Machine-learning estimates, not calculations

compound  system  method  remark  result
germanium  carbon substituting for germanium next to a Ni_Ge substitution  ML-predicted HSE06  shallow levels aren't counted  (0/-2) level measured from the valence band maximum 0.4 eV
α-Al2O3  complex of an In_Al substitution and a H_i interstitial  estimated HSE06  shallow levels aren't counted  transition level above valence band (+1/-1) 5.28 eV